Surrogate-model predictions

Q: What does estimated r2SCAN+rVV10 give for the rhombohedral Bi2Te3 (0001)/trigonal ZrS2 (0001) interface?
A: The work of separation is 0.26 J/m².

Task: estimate the estimated r2SCAN+rVV10 result for the cubic SrO (100)/cubic BaF2 (111) interface.
Answer: work of separation 0.6 J/m²

Task: estimate the estimated r2SCAN+rVV10 result for the orthorhombic perovskite SrNbO3 (010)/orthorhombic SrZrO3 (010) interface (remark: this method failed a lab check: work of separation).
Answer: work of separation 2.85 J/m²

Q: What does estimated r2SCAN+rVV10 give for the tetragonal CrO2 (110)/tetragonal NbAs (103) interface?
A: The work of separation is 1.46 J/m².

Task: estimate the estimated r2SCAN+rVV10 result for the cubic NiAl (110)/cubic Li2Se (111) interface (remark: this method failed a lab check: work of separation).
Answer: work of separation 0.46 J/m²

Q: What does estimated r2SCAN+rVV10 give for the matlockite-type NdOCl (001)/cubic BaSnO3 (110) interface?
A: The work of separation is 1.1 J/m².

Q: What does estimated r2SCAN+rVV10 give for Pm-3m CsPbBr3(100) on C2/c Ba2ZnO3(001)?
A: The work of separation is 1.12 J/m².

Task: estimate the estimated r2SCAN+rVV10 result for the fcc Cu (100)/rhombohedral NaN3 (01-12) interface (remark: this method failed a lab check: work of separation).
Answer: work of separation 0.59 J/m²